Approximate values from a learned model for known or invented materials (not simulated directly).

| crystal | space group | system | method | remark | result |
|---|---|---|---|---|---|
| Be2SnGeAs4 | I-4 | Al on Ge's site, in the growth that favours it most | ML-r2SCAN with HSE06 band edges | further charges may be stable | formation energy with the Fermi level at midgap -0.18 eV |
| magnesium ditantalate | Pbcn, #60 | Ta–Mg exchange defect, charge: 0 | ML-r2SCAN meta-GGA | - | E$_{f}$ (close antisite pair) 1.70 eV |
| Au$_{2}$Cu$_{3}$STe$_{3}$Y | P3m1, #156 | - | ML-r2SCAN and HSE06 | - | ε(0) 14.7 |
| Y3RhC4 | C2/m | (101) surface | ML-r2SCAN meta-GGA | - | E$_{vac}$ − E$_{F}$ 3.03 eV |
| bcc molybdenum | - | isolated Ge solute atom | ML-r2SCAN meta-GGA | - | impurity solution energy relative to its pure element -0.04 eV |
| ErO(NO3) | P-421m | - | ML-r2SCAN+rVV10 | - | formation energy -1.85 eV/atom |
| V$_{3}$Ca in contact with a-ZrO$_{2}$ | - | - | ML-r2SCAN meta-GGA | a learned potential made the glass; this method failed a lab check | effective metal work function 3.55 eV |
| amorphous SiO$_{2}$–HfO$_{2}$ dielectric stack incorporating a layer of U–Te–O with cation fractions of 75% U and 25% Te | - | - | ML-r2SCAN meta-GGA | a learned potential made the glass; this method failed a lab check; the HfO2 is largely crystalline | threshold voltage shift ΔV$_{th}$ -0.391 V |
| yttrium palladium oxide (YPd$_{6}$O$_{8}$) | P$\bar{6}$, #174 | - | ML-r2SCAN meta-GGA | - | B$_{0}$ 170 GPa |
| MoGa2 | P63/mmc | (21-30) surface | ML-r2SCAN meta-GGA | - | E$_{vac}$ − E$_{F}$ 4.35 eV |
| hafnium tin oxide (HfSnO$_{3}$) | Pnma, #62 | tin-on-oxygen antisite (Sn$_{\mathrm{O}}$) | ML-DD-RSH-CAM | further charges may be stable | trap level E$_{t}$ − E$_{v}$ (0/−) 1.96 eV |
| Ce2O | R-3m | (10-14) surface | ML-r2SCAN meta-GGA | - | E$_{vac}$ − E$_{F}$ 2.63 eV |
| lithium lanthanum arsenide (Li$_{3}$La$_{3}$As$_{4}$) | I$\bar{4}$3d, #220 | - | ML-r2SCAN meta-GGA | - | B$_{0}$ 57 GPa |
| strontium indate (101) on RbLaS2 (0001) | - | - | ML-r2SCAN+rVV10 | this method failed a lab check | W$_{sep}$ 0.73 J/m2 |
| Ta$_{2}$Co/ZnO(0001) | - | - | ML-r2SCAN meta-GGA | - | γ$_{int}$ -1.97 J/m2 |
| film of a-La$_{0.6}$Sc$_{0.4}$O$_{1.5}$ on In$_{2}$AsP | - | - | ML-r2SCAN with hybrid band edges | a learned potential made the glass; this method failed a lab check | conduction-band offset ΔE$_{c}$ (La$_{0.6}$Sc$_{0.4}$O$_{1.5}$ minus In$_{2}$AsP) 2.97 eV |